Q: What does ML-r2SCAN+rVV10 give for a NdTe (100) (Fm-3m)/SrHfO3 (010) (Pnma) junction (remark: this method failed a lab check)?
A: The work of separation is 1.08 J/m².

Q: What does ML-HSE06 with spin–orbit coupling give for AlAsP (31.25% P)/GaAsP (75% P) on GaP(001) (remark: this method failed a lab check)?
A: The conduction-band edge of the second layer above that of the first layer is 0.56 eV.

Task: estimate the ML-HSEsol result for Li4Ca2LuAlSiN6 (Cm, #8).
Answer: ΔH_f -1.14 eV per atom

Task: estimate the ML-r2SCAN+rVV10 with HSE06 band edges result for Pt3Sn (111) bonded to HfO2 (001) (baddeleyite type).
Answer: n-type Schottky barrier 2.17 eV

Task: estimate the ML-DFT-r2SCAN result for the (21-30) face of Sm2EuMgMn2Zn4Pb2 (P63/mmc, #194).
Answer: work function 3.68 eV

Task: estimate the ML-DFT-HSE06 result for Zr on Y's site in Y2O2S (P-3m1) (remark: further charges may be stable).
Answer: (0/−1) CTL above the VBM 3.96 eV

Q: What does ML-DFT-r2SCAN give for Ba5Al2Se4S4 (Fmm2, #42)?
A: The bulk elastic modulus is 39.8 GPa.

Q: What does ML-r2SCAN+rVV10 give for RbBa4Sb3O (I4/mcm, #140)?
A: The electron effective mass is 1.12 mₑ.